Surrogate-model predictions

Task: estimate the estimated r2SCAN+rVV10 result for LaH2 (111) covered by Hf3Si2 (100).
Answer: ideal work of separation (W_sep) 1.79 J/m^2

Q: What does estimated r2SCAN+rVV10 give for hexagonal ZnS (10-10) [4H polytype] covered by LaCu2 (0001) (remark: this method failed a lab check: work of separation)?
A: The ideal work of separation (W_sep) is 1.44 J/m^2.

Task: estimate the estimated r2SCAN+rVV10 result for Ti4O5 (101) covered by Nb3Se4 (10-10).
Answer: ideal work of separation (W_sep) 1.87 J/m^2

Task: estimate the estimated r2SCAN+rVV10 result for I-42m Cu2ZnGeS4(001) on P-3m1 La2O3(01-11).
Answer: ideal work of separation (W_sep) 0.86 J/m^2